# Machine-learning estimates

When NiPt2Te2 (space group C2/m) is calculated with ML-r²SCAN, the reflectance (650 nm) is 59.6 %.
When HfMo7O12 (space group Im-3) is calculated with ML-HSE06, the predicted band gap with spin-orbit coupling is 1.07 eV.
When monoclinic Pb2CoGe (space group P21/m) is calculated with ML-r²SCAN, the Debye temperature is 149 K.
When orthorhombic LaFeMoAl5 (space group Imm2) is calculated with ML-r²SCAN, the width of hyperbolic range is 0.000 eV.
We ran ML-r²SCAN on the (100) facet of tetragonal Hf3Ga2 (space group P4/mbm) and found that its tensile surface stress averaged over directions is 1.33 N/m.
When monoclinic Ba4Pu3O10 (space group C2/m) is calculated with ML-r²SCAN+U, the elastic constant (C44) is 41.3 GPa.
We ran ML-r²SCAN on tetragonal BaRuGaP (space group P4/nmm) and found that its highest plasma frequency is 5.47 eV.
When rhombohedral MnPd3Cu4 (space group R-3m) is calculated with ML-r²SCAN, the universal anisotropy index is 2.26.
When orthorhombic BaSr3Se4O12 (space group Pna21) is calculated with ML-r²SCAN shifted to the HSE06 gap, the efficiency of an ideal solar cell 0.5 μm thick by direct absorption is 0.0 %.
When GdNiGa2 (space group Cmmm) is calculated with ML-r²SCAN, the reflectance (550 nm) is 47.2 %.
We ran ML-r²SCAN on monoclinic U2Cr2C3 (space group C2/m) and found that its Young's modulus is 247 GPa.
When tetragonal LaPuO2I2 (space group P4mm) is calculated with ML-r²SCAN+rVV10 shifted to the HSE06 gap, the onset of direct absorption at 10 per μm is 4.90 eV.